Machine-learning estimates, not calculations

Q: What does ML-estimated DFT-HSE06 give for Sb on Si's site next to interstitial Fe in 4H-SiC (P63mc)?
A: The association energy (neutral defects, positive = bound) is 0.08 eV.

Q: What does ML-DFT-HSE06 give for the (Be_i + O_i) complex in θ-Al2O3?
A: The association energy (Fermi level at the conduction band minimum, positive = bound) is 0.69 eV.

Q: What does estimated DFT-HSE06 give for the (La_Hf + Na_Hf) complex in m-HfO2?
A: The association energy (Fermi level at the conduction band minimum, positive = bound) is -0.39 eV.

Q: What does ML-DFT-HSE06 give for Au on Si's site next to Ni on Si's site in diamond cubic Si (Fd-3m)?
A: The association energy (Au_Si^{-} + Ni_Si^{-} -> (Au_Si–Ni_Si)^{2-}, positive = bound) is 1.33 eV.

Task: estimate the surrogate DFT-HSE06 result for Fe on Al's site next to Hf on Al's site in wurtzite AlN (P63mc).
Answer: association energy (Fe_Al^{-} + Hf_Al^{+} -> (Fe_Al–Hf_Al)^{0}, positive = bound) 0.87 eV

Task: estimate the estimated DFT-HSE06 result for the (As_Ca + Y_Ca) complex in fluorite CaF2.
Answer: association energy (As_Ca^{+} + Y_Ca^{+} -> (As_Ca–Y_Ca)^{2+}, positive = bound) -0.12 eV

Q: What does estimated DFT-HSE06 give for the (Cu_Zn + Lu_Zn) complex in wurtzite ZnO?
A: The association energy (Fermi level at the valence band maximum, positive = bound) is -0.1 eV.

Task: estimate the ML-predicted DFT-HSE06 result for the (In_Ga + Mo_Ga) complex in beta-Ga2O3.
Answer: association energy (Fermi level in the middle of the gap, positive = bound) -0.01 eV

Task: estimate the estimated DFT-HSE06 result for interstitial Co next to interstitial H in 2H-WS2 (P63/mmc).
Answer: association energy (Co_i^{+} + H_i^{+} -> (Co_i–H_i)^{2+}, positive = bound) -0.24 eV

Task: estimate the ML-predicted DFT-HSE06 result for Br on O's site next to N on O's site in HfZrO4 (Pc) (an ordered alloy).
Answer: association energy (Br_O^{+} + N_O^{5+} -> (Br_O–N_O)^{6+}, positive = bound) -0.13 eV

Q: What does ML-DFT-HSE06 give for the (Fe_B + V_As) complex in cubic BAs (F-43m, cubic)?
A: The association energy (Fe_B^{+} + V_As^{0} -> (Fe_B–V_As)^{+}, positive = bound) is 2.15 eV.

Task: estimate the ML-DFT-HSE06 result for the (Si_Ge + Li_i) complex in α-quartz GeO2 (P3121, trigonal).
Answer: association energy (Fermi level at the host's own trapped hole's level, positive = bound) -0.06 eV

Q: What does ML-DFT-HSE06 give for the (Ga_C + H_i) complex in diamond (C)?
A: The association energy (Ga_C^{-} + H_i^{0} -> (Ga_C–H_i)^{-}, positive = bound) is -0.26 eV.

Q: What does ML-DFT-HSE06 give for the (Sb_Si + Sn_Si) complex in low quartz (SiO2)?
A: The association energy (Fermi level in the middle of the gap, positive = bound) is -0.01 eV.

Task: estimate the ML-predicted DFT-HSE06 result for the (Re_La + Si_La) complex in A-La2O3.
Answer: association energy (neutral defects, positive = bound) 0.87 eV

Task: estimate the ML-predicted DFT-HSE06 result for the (Ga_Cu + V_O) complex in cuprite (Cu2O).
Answer: association energy (Ga_Cu^{+} + V_O^{0} -> (Ga_Cu–V_O)^{+}, positive = bound) 0.13 eV

Q: What does surrogate DFT-HSE06 give for Ga on Y's site next to W on Y's site in cubic Y2O3 (Ia-3)?
A: The association energy (Ga_Y^{0} + W_Y^{0} -> (Ga_Y–W_Y)^{0}, positive = bound) is 0.43 eV.

Q: What does ML-predicted DFT-HSE06 give for the (Li_Be + N_O) complex in wurtzite BeO?
A: The association energy (Li_Be^{-} + N_O^{+} -> (Li_Be–N_O)^{0}, positive = bound) is 1.31 eV.

Q: What does ML-predicted DFT-HSE06 give for the (Si_Sn + Ti_Sn) complex in rutile SnO2 (P42/mnm, tetragonal)?
A: The association energy (Fermi level at the conduction band minimum, positive = bound) is 0.13 eV.

Task: estimate the ML-estimated DFT-HSE06 result for the (I_N + Zr_Si) complex in β-Si3N4.
Answer: association energy (I_N^{0} + Zr_Si^{-} -> (I_N–Zr_Si)^{-}, positive = bound) 1.26 eV

Q: What does surrogate DFT-HSE06 give for Cu on La's site next to interstitial Mn in rhombohedral LaAlO3 (R-3c)?
A: The association energy (Cu_La^{2-} + Mn_i^{0} -> (Cu_La–Mn_i)^{2-}, positive = bound) is 1.29 eV.

Task: estimate the ML-predicted DFT-HSE06 result for the (N_O + Cl_i) complex in cubic Sc2O3 (Ia-3, cubic).
Answer: association energy (N_O^{-} + Cl_i^{0} -> (N_O–Cl_i)^{-}, positive = bound) 0.4 eV

Task: estimate the ML-predicted DFT-HSE06 result for the (F_O + Ga_Si) complex in zircon-type HfSiO4.
Answer: association energy (F_O^{+} + Ga_Si^{-} -> (F_O–Ga_Si)^{0}, positive = bound) 1.12 eV

Task: estimate the ML-estimated DFT-HSE06 result for the (Sc_B + Sc_B) complex in hexagonal BN.
Answer: association energy (Sc_B^{-} + Sc_B^{-} -> (Sc_B–Sc_B)^{2-}, positive = bound) 0.48 eV